Estimates for ideal, clean interfaces

- P-62m NaO(10-10) on Fm-3m Rb2Te(110): ML-r2SCAN+rVV10 work per unit area to separate the interface into two free surfaces 0.88 J/m2
- rhombohedral NaErS₂(101̄4) covered by orthorhombic dicesium trisulfide (010): ML-r2SCAN+rVV10 work per unit area to separate the interface into two free surfaces 0.41 J/m2
- cubic rubidium hydride (100) covered by B2 LiTl(111): ML-r2SCAN+rVV10 (remark: this method failed a lab check: work of separation) work per unit area to separate the interface into two free surfaces 0.64 J/m2
- monoclinic lanthanum disilicate (001) covered by tetragonal Si₃Ge(210) [diamond structure (310)]: ML-r2SCAN+rVV10 work per unit area to separate the interface into two free surfaces 1.71 J/m2